Provenance: each value below was estimated by a machine-learned model emulating the named method, and none was calculated or measured. Some random noise has been added.

For an interstitial Co atom directly beside substitutional Sb on the Se site in bulk 2H-WSe2, the neutral-pair binding energy (positive when the pair is more stable than its separate neutral parts) at the estimated HSE06 level of theory is 1.56 eV.
[estimated HSE06] The binding energy (neutral pair relative to its separate neutral parts, positive if bound) for a pair of adjacent defects in SiO2 (P3221) comprising an extra Li atom between lattice sites and the Pt-on-Si substitution is about 6.2 eV.
Next is the nearest-neighbour pair of Pd substituting for W and a single Cl adatom in monolayer WSe2 (remark: all defects neutral), where estimated HSE06 puts the pairwise binding energy at about 1.48 eV.
The entry for Mn at a site normally held by Ge directly beside a single Ge vacancy in quartz-type GeO2 records the estimated HSE06 pair binding energy (neutral charge states, negative if unbound) as about 3.27 eV.
We report the estimated HSE06 pair stabilization energy (energy saved by combining two neutral defects into a neutral complex) for monolayer WSe2 with a single S atom replacing Se sitting right next to Au substituting for W as about 0.51 eV.
Checked the estimated HSE06 association energy (energy released on pairing, with all species neutral) for rutile GeO2 with a single Al interstitial sitting right next to an extra Cl atom between lattice sites and got 2.61 eV.
The estimated HSE06 value of the neutral binding energy (referenced to the two isolated neutral defects, positive if pairing is favoured) for S at an interstitial site immediately neighbouring Cl on the Sb sublattice in GaSb (F-43m) is 2.14 eV.
Turning to a single Hf interstitial adjacent to the La_In substitutional defect in crystalline InGaZnO4, with Ga and Zn ordered in rows, the estimated HSE06 pair stabilization energy (energy saved by combining two neutral defects into a neutral complex) amounts to -0.04 eV.
With exchange and correlation described by estimated HSE06, the neutral complex binding energy for a defect pair in zinc-blende CdTe with the Zn_i defect next to a single Ta atom replacing Cd is 0.97 eV.
Modelling the nearest-neighbour pair of the Br-on-O substitution and one Sc atom in an interstitial position in α-quartz SiO2 with estimated HSE06, one finds that the neutral-state binding energy is -1.4 eV.
The predicted complex binding energy (sum of the two neutral formation energies minus that of the neutral pair) for the first-neighbour pair formed by a single Bi atom replacing Mo and one Ti atom adsorbed on the sheet in monolayer MoTe2, using estimated HSE06, is 2.4 eV.
At the estimated HSE06 level, the pairwise binding energy for vanadium at an interstitial site and an extra Pt atom between lattice sites on neighbouring sites in 3C-SiC (remark: all defects neutral) is 2.23 eV.
